Surrogate-model predictions

## β-Si3N4 (P63/m), Ge on Si's site next to Y on Si's site
ML-HSE06 results
binding energy (positive if they attract) (Ge_Si(0) + Y_Si(+1) → Ge_Si–Y_Si(+1)): 0.14 eV

## bixbyite In2O3 (Ia-3), Na on In's site next to interstitial N
ML-predicted HSE06 results
binding energy (positive if they attract) (Na_In(0) + N_i(+2) → Na_In–N_i(+2)): 2.35 eV